Properties predicted by machine learning for known or invented materials (not simulated directly)

- a-Mo0.89W0.11: ML-DFT-r2SCAN (remark: a learned potential made the glass) density 10.9 g/cm³
- amorphous La66Sc34 oxide: ML-r²SCAN+rVV10 (remark: a learned potential made the glass) density 5.6 g/cm³
- non-crystalline Al0.37Si0.31P0.18B0.14O1.84: ML-r²SCAN+rVV10 (remark: a learned potential made the glass) density 2.4 g/cm³
- amorphous Si36As28Ge9Se27: ML-r²SCAN+rVV10 (remark: a learned potential made the glass) density 3.8 g/cm³
- amorphous Ge44Si17Se39: ML-r²SCAN+rVV10 (remark: a learned potential made the glass) density 4.4 g/cm³
- non-crystalline Ba0.71Ti0.15La0.14O1.22: ML-r²SCAN+rVV10 (remark: a learned potential made the glass) density 5.4 g/cm³
- amorphous Sb90Zr10 oxide: ML-r²SCAN+rVV10 (remark: a learned potential made the glass) density 5.6 g/cm³
- non-crystalline Se-Te (25 at.% Te, balance Se): ML-r²SCAN+rVV10 (remark: a learned potential made the glass) density 4.7 g/cm³
- non-crystalline Zr0.45Hf0.4La0.15O1.93: ML-r²SCAN+rVV10 (remark: a learned potential made the glass) density 7.2 g/cm³
- non-crystalline La0.38Sr0.26Hf0.24Si0.12O1.55: ML-r²SCAN+rVV10 (remark: a learned potential made the glass) density 6.1 g/cm³
- amorphous Ge55Te26Se19: ML-r²SCAN+rVV10 (remark: a learned potential made the glass) density 5.2 g/cm³
- non-crystalline Ge0.44Te0.33Sb0.23: ML-r²SCAN+rVV10 (remark: a learned potential made the glass) density 5.6 g/cm³
- non-crystalline Zn0.51Ge0.28Si0.15Bi0.06O1.46: ML-r²SCAN+rVV10 (remark: a learned potential made the glass) density 4.9 g/cm³
- amorphous Ta27As18Se55: ML-r²SCAN+rVV10 (remark: a learned potential made the glass) density 6.9 g/cm³
- non-crystalline Te0.67Se0.18Si0.11Ga0.04: ML-r²SCAN+rVV10 (remark: a learned potential made the glass) density 5.0 g/cm³
- non-crystalline Zr0.46Ba0.28Si0.26O1.72: ML-r²SCAN+rVV10 (remark: a learned potential made the glass) density 4.7 g/cm³